BVO4 — ML-estimated C11: 120 GPa
Ta6Yb2Ba9S27 — ML-estimated C11: 100 GPa